| compound | symmetry | case | theory | IP [eV] |
|---|---|---|---|---|
| monoclinic C6H12N2O6As2Cu2 (10-1) surface | P2_1/c | from the bulk band edges | ML-r2SCAN+rVV10 | 5.4 |
| rhombohedral nickel palladium oxide NiPdO3 (0001) surface | R-3 | from the bulk band edges | ML-hybrid DFT (HSE06) | 6.6 |
| rhombohedral calcium niobium oxide Ca3Nb2O8 (01-18) surface | R-3m | from the bulk band edges | ML-DFT (r2SCAN) | 6.9 |
| LiLaTi2O6 | Pmc21 | (100) surface, from the bulk band edges | ML-DFT (r2SCAN) | 6.5 |
| trigonal magnesium niobium oxide Mg2Nb2O7 (01-11) surface | P3m1 | from the bulk band edges | ML-DFT (r2SCAN) | 7.6 |
| Hf3Mo2O8(TeO3) | P-1 | (100) surface, from the bulk band edges | ML-r2SCAN+U | 5.8 |
| tetragonal lanthanum cadmium sulfide La2CdS4 (101) surface | I-42d | from the bulk band edges | ML-hybrid DFT (HSE06) | 6.0 |
| tetragonal MnAs2O4 (110) surface | P4_2/mbc | from the bulk band edges | ML-r2SCAN+U | 5.8 |